Task: estimate the ML-r2SCAN result for Sr9Ag2Ca4O14 [C2/m].
Answer: ion-clamped dielectric constant (r²SCAN) 3.8

Task: estimate the ML-r2SCAN+rVV10 with HSE06 band edges result for Immm RbO(011) on Pnma LaBO3(100).
Answer: band offset VBM(RbO) − VBM(LaBO<sub>3</sub>) 3.0 eV

Q: What does ML-r2SCAN give for HoMoB4 [Pbam]?
A: The direction-averaged phonon thermal conductivity of the isotopically pure crystal at 300 K from the Boltzmann transport equation with r2SCAN is 38 W/(m·K).

Task: estimate the ML-r2SCAN+rVV10 with HSE06 band edges result for Zr on the Cu site in Cu<sub>2</sub>Sn<sub>2</sub>HgTe<sub>3</sub>SeS [R3, rhombohedral] (in the growth that favours it most) (remark: further charges may be stable).
Answer: formation energy for E<sub>F</sub> in the middle of the band gap 2.8 eV

Q: What does ML-r2SCAN give for Ba2SnW4O16 [C2/c] (remark: without LO-TO splitting)?
A: The highest phonon wavenumber at q = 0 (without LO–TO splitting) is 947 1/cm.

Q: What does ML-r2SCAN+rVV10 with HSE06 band edges give for Ru on the Cd site in CdLaPSe [R3m, rhombohedral] (in the growth that favours it most) (remark: further charges may be stable)?
A: The formation energy for E<sub>F</sub> in the middle of the band gap is 2.3 eV.

Task: estimate the ML-r2SCAN result for the (11-20) facet of Sr<sub>2</sub>PtIn<sub>2</sub>As<sub>3</sub> (strontium platinum indium arsenide) [P-6m2, hexagonal].
Answer: vacuum work function 3.8 eV

Task: estimate the ML-r2SCAN with HSE06's shift result for amorphous tantalum zinc bismuth oxide (Ta<sub>0.59</sub>Zn<sub>0.28</sub>Bi<sub>0.13</sub>O<sub>1.95</sub>) (remark: a learned potential made the glass; this method failed a lab check).
Answer: predicted Tauc-plot optical bandgap 4.4 eV